Values estimated by a neural network.

Crystal & Method & Unrelaxed work of separation W$_{sep}$ [J m⁻²] \\
\hline
Pb(100) contact to single-layer Bi$_2$Te$_3$ & ML-r2SCAN+rVV10 & 0.4 \\